Machine-learning estimates, not calculations

Formula, Theory, Remark, Result
Fm-3m Au(111) on R-3c Ti2O3(11-20), ML-r2SCAN+rVV10, -, work of separation (WoS) 1.33 J/m^2
I-42m V3S(110) on Im-3m Fe(100), ML-r2SCAN+rVV10, -, work of separation (WoS) 3.61 J/m^2
orthorhombic LaRh(111) on cubic Ir₂P(100), ML-r2SCAN+rVV10, -, work of separation (WoS) 3.79 J/m^2
cubic Ag(100) on cubic CuAu₃(110), ML-r2SCAN+rVV10, -, work of separation (WoS) 2.43 J/m^2
P-3m1 SiTe2(0001) on Pm-3m TlCl(110), ML-r2SCAN+rVV10, this method failed a lab check: work of separation, work of separation (WoS) 0.3 J/m^2
Pmn21 Cu2MgSiS4(010) on P63/m AcCl3(10-10), ML-r2SCAN+rVV10, -, work of separation (WoS) 0.27 J/m^2
orthorhombic CaMnO₃(010) on cubic BP(100), ML-r2SCAN+rVV10, -, work of separation (WoS) 2.61 J/m^2
hexagonal TaS₂(0001) on cubic Co₂MnGa(110), ML-r2SCAN+rVV10, -, work of separation (WoS) 1.7 J/m^2
cubic HfRu(110) on cubic ZrN(100), ML-r2SCAN+rVV10, -, work of separation (WoS) 2.93 J/m^2
Pm-3m Sc3InN(110) on Pm-3m TbZn(110), ML-r2SCAN+rVV10, -, work of separation (WoS) 2.22 J/m^2
cubic YP(100) on cubic LuMg(100), ML-r2SCAN+rVV10, -, work of separation (WoS) 1.83 J/m^2
Pm-3m PrMg(110) on I4/mcm Co2B(211), ML-r2SCAN+rVV10, -, work of separation (WoS) 3.24 J/m^2
Al(111) on AlPO4(10−12) (berlinite structure), ML-r2SCAN+rVV10, this method failed a lab check: a work of adhesion's change between two substrates, interfacial cleavage energy 0.8 J/m^2
rhombohedral PdCoO₂(01-12) on tetragonal CdAs₂(100), ML-r2SCAN+rVV10, this method failed a lab check: work of separation, work of separation (WoS) 0.98 J/m^2
cubic NdCd(111) on cubic Rh(100), ML-r2SCAN+rVV10, -, work of separation (WoS) 4.08 J/m^2
tetragonal Ta₂Ni(211) on tetragonal BaTiO₃(210), ML-r2SCAN+rVV10, this method failed a lab check: work of separation, work of separation (WoS) 2.71 J/m^2
monoclinic V₂O₅(001) on cubic HfO₂(111), ML-r2SCAN+rVV10, -, work of separation (WoS) 0.5 J/m^2
Pm-3m YZn(110) on P4/mmm TiAl(110), ML-r2SCAN+rVV10, -, work of separation (WoS) 2.45 J/m^2
Pm-3m ThRh3(100) on F-43m AlAs(100), ML-r2SCAN+rVV10, this method failed a lab check: work of separation, work of separation (WoS) 4.18 J/m^2
Cu(001) coating on wurtzite-structured BeO(11−20), ML-r2SCAN+rVV10, this method failed a lab check: a work of adhesion's change between two substrates, interfacial cleavage energy 0.69 J/m^2
tetragonal CuAu(101) on tetragonal Sr₄P₂O(101), ML-r2SCAN+rVV10, this method failed a lab check: work of separation, work of separation (WoS) 1.43 J/m^2
W(100) (Im-3m) on tetragonal ZnSiAs₂(110), ML-r2SCAN+rVV10, this method failed a lab check: work of separation, work of separation (WoS) 3.33 J/m^2
cubic YbIn(100) on hexagonal YB₂(11-20), ML-r2SCAN+rVV10, -, work of separation (WoS) 2.65 J/m^2
hexagonal RhTe(10-11) on rhombohedral Bi(0001), ML-r2SCAN+rVV10, -, work of separation (WoS) 0.87 J/m^2
cubic Rh₂P(110) on hexagonal Ti(10-11), ML-r2SCAN+rVV10, -, work of separation (WoS) 4.63 J/m^2
orthorhombic Ni₂Si(101) on orthorhombic Pd₂B(110), ML-r2SCAN+rVV10, -, work of separation (WoS) 3.08 J/m^2
cubic Al(111) on cubic NaBr(110), ML-r2SCAN+rVV10, this method failed a lab check: work of separation, work of separation (WoS) 0.29 J/m^2
cubic LaS(100) on cubic RbCl(100), ML-r2SCAN+rVV10, this method failed a lab check: work of separation, work of separation (WoS) 0.3 J/m^2
cubic ScRh₃(110) on monoclinic Al₂O₃(100), ML-r2SCAN+rVV10, this method failed a lab check: work of separation, work of separation (WoS) 1.22 J/m^2
Fm-3m PtIn2(110) on P63/mmc Co(0001), ML-r2SCAN+rVV10, -, work of separation (WoS) 2.7 J/m^2
tetragonal BaNb₄O₆(100) on cubic PtAl(110), ML-r2SCAN+rVV10, -, work of separation (WoS) 2.63 J/m^2
Cmc21 WP2(021) on P6/mmm TaB2(10-11), ML-r2SCAN+rVV10, -, work of separation (WoS) 1.57 J/m^2